| formula | space group | system | functional | remark | result |
|---|---|---|---|---|---|
| Zr2TaC2 | C2/m | - | ML-r2SCAN | - | bulk modulus 192 GPa |
| Hf2Ni12As7 | P-6, #174 | neutral missing As atom (v_{As}), As-rich growth conditions | ML-r2SCAN | - | formation energy 1.51 eV |
| Mg2MnCo2Ni2B12 | P2, #3 | - | ML-r2SCAN, quasi-harmonic to first order | - | mean linear thermal expansion at 300 K by r2SCAN 8.2 10⁻⁶/K |
| glassy Zn0.62Ge0.19W0.12Al0.07Ox | - | - | ML-r2SCAN | a learned potential made the glass | static dielectric constant 11.8 |
| Li4HgAs2 | R-3m, #166 | Hg_Li + Li_Hg antisite pair, charge: 0 | ML-r2SCAN | - | energy to exchange two nearby atoms 1.18 eV |
| SrCu2O4(103) | P4/mnc, #128 | - | ML-RPBE | - | adsorption energy of Cl by RPBE 0.30 eV |
| PbY2Si2Se8 | Cc, #9 | - | ML-r2SCAN | - | electronic permittivity by r2SCAN 7.06 |
| Mo(110)/1L-GeSe contact | - | - | ML-r2SCAN+rVV10 with HSE06 band edges | this method failed a lab check | electron barrier 0.96 eV |
| RbYSe2(0001) | R-3m, #166 | from the bulk band edges | ML-r2SCAN+rVV10 | - | ionization potential 1.82 eV |
| C2H4N6O | Pnn2 | - | ML-r2SCAN+rVV10 | - | electron effective mass 7.4 m_e |
| junction between MgS0.875Se0.0625Te0.0625 and In0.3125Ga0.6875P, coherently strained to (001)-oriented GaAs | - | - | ML-HSE06 with spin–orbit coupling | this method failed a lab check | electron barrier from the first layer into the second -0.29 eV |
| glassy Si0.5Y0.26La0.24Ox | - | - | ML-HSE06 | a learned potential made the glass | predicted gap with tail states 5.74 eV |